Estimated by a model fitted to DFT

Pm-3m ErMg(100) on P-3m1 BaMg2As2(0001); surrogate r2SCAN+rVV10 (remark: this method failed a lab check: work of separation); work of separation: 1.53 J/m^2
IrO<sub>2</sub>(110) (rutile structure)–La(001) interface; surrogate r2SCAN+rVV10 (remark: this method has passed no lab check, and failed one on pairs that react); work of separation: 5.18 J/m^2
monoclinic Cu<sub>2</sub>SiS<sub>3</sub>(010) deposited on bixbyite Lu<sub>2</sub>O<sub>3</sub>(110); surrogate r2SCAN+rVV10; work of separation: 1.79 J/m^2
P6/mmm NbB2(11-20) on I4/mmm WSi2(001); surrogate r2SCAN+rVV10; work of separation: 3.64 J/m^2
Be(0001) on Ca-ended CaSnO3(010) (orthorhombic perovskite structure); surrogate r2SCAN+rVV10 (remark: this method failed a lab check: a work of adhesion's change between two substrates); work of separation: 1.48 J/m^2
hexagonal NbAu<sub>2</sub>(10-11) deposited on cubic HfC(100); surrogate r2SCAN+rVV10; work of separation: 2.34 J/m^2
KBr(110) (rock salt structure)–Zr(0001) interface; surrogate r2SCAN+rVV10 (remark: this method failed a lab check: a work of adhesion's change between two substrates); work of separation: 0.73 J/m^2
rhombohedral RbTmO<sub>2</sub>(0001) deposited on CaFe2O4-type SrY<sub>2</sub>O<sub>4</sub>(100); surrogate r2SCAN+rVV10; work of separation: 1 J/m^2
tetragonal Sn(101) deposited on cubic AlP(111)A; surrogate r2SCAN+rVV10 (remark: this method failed a lab check: work of separation); work of separation: 1.17 J/m^2
GaN(11−20) (wurtzite structure)–Cd(0001) interface; surrogate r2SCAN+rVV10 (remark: this method failed its lab check); work of separation: 1.03 J/m^2
cubic SrTl(110) deposited on monoclinic Cu<sub>2</sub>GeSe<sub>3</sub>(010); surrogate r2SCAN+rVV10 (remark: this method failed a lab check: work of separation); work of separation: 1.59 J/m^2
tetragonal Pd<sub>4</sub>Se(001) deposited on A15 Nb<sub>3</sub>Au(100); surrogate r2SCAN+rVV10; work of separation: 4.95 J/m^2
I4/mmm CaO2(001) on Immm K2PtS2(001); surrogate r2SCAN+rVV10; work of separation: 0.45 J/m^2
Ti(0001) on YB2(10−11) (aluminium diboride structure); surrogate r2SCAN+rVV10 (remark: this method has passed no lab check, and failed one on pairs that react); work of separation: 3.48 J/m^2
Pm-3n Cr3Si(110) on Im-3 IrSb3(110); surrogate r2SCAN+rVV10 (remark: this method failed a lab check: work of separation); work of separation: 4.1 J/m^2
SiC(110) (F-43m) deposited on hexagonal WSe<sub>2</sub>(0001); surrogate r2SCAN+rVV10; work of separation: 0.41 J/m^2